Estimates, from a fitted model

For each compound: ML-estimated band gap [electron volts]; ML-estimated Debye temperature [K]; ML-estimated melting point [K]; ML-estimated thermal conductivity k [W m⁻¹ K⁻¹]
RbTbCdTe3: 1.76, 146, 1303, 0.76
Ge0.98Tl0.02Te: 0.65, 212, 867, 1.71
K12Cs2Hg3Br18Cl2: 3.86, 128, 746, 0.391
Ca2ZnAs2: 1.49, 326, 1558, 2.11
Sr1.95Pb0.05NiWO6: 3.11, 408, 2152, 2.75
SrAg2GeSe4: 1.38, 176, 1119, 0.51
BiSBr0.73Cl0.27: 1.87, 153, 791, 0.75
Ag3S0.8ClO0.2: 1.42, 140, 839, 0.294
InH0.2Br0.8O: 3.08, 208, 1046, 2.06
DyGa3(BO3)4: 6.04, 587, 1543, 4.66
ordered Sr0.5Ca0.5Se: 3.85, 287, 2152, 5.6
CsNb0.75Mo2.25I3Cl4: 1.34, 129, 788, 0.70
Sn3NbO5F: 2.56, 253, 1099, 1.40
Y0.1Ca0.03Sc0.9CuO2 (R-3m): 3.91, 441, 1957, 4.40
Cd0.2Ga0.95Sb0.8Te0.05: 0.61, 237, 859, 4.36
AlN0.4P0.6: 1.96, 616, 2094, 16.7
GaAu3O6: 1.95, 296, 1186, 8.4
Na2Zn(SnSe3)2: 2.14, 167, 852, 0.95
EuAg2SnTe4 (Ama2): 0.96, 142, 987, 0.53
PrIn2S4: 1.37, 260, 1365, 1.14
Na2In3CuSe6: 1.66, 190, 1013, 1.03
Cu0.68Ag0.3In0.94Yb0.06Te2: 0.97, 178, 1000, 1.39
BaZr0.9Fe0.1O3: 3.04, 508, 2471, 4.18
KBr0.08F0.92: 9.16, 311, 1094, 3.91
Cd0.25Zn0.75Ta2V2O11: 2.71, 380, 1576, 2.32
Sr5Si2N6: 2.64, 361, 1718, 2.21
BaSi7N10: 4.17, 751, 2194, 12.7
CsBa0.95Sc0.05F3: 9.16, 216, 1290, 1.25
Sr2Mg0.4Zn0.6P2: 1.72, 315, 1598, 1.66
LiHg2SbS4: 2.01, 175, 832, 0.67
In0.27Ga0.73As0.3P0.7: 1.95, 361, 1345, 8.6
Ir1.8Ru0.2Pb3O9: 0.70, 222, 1053, 1.92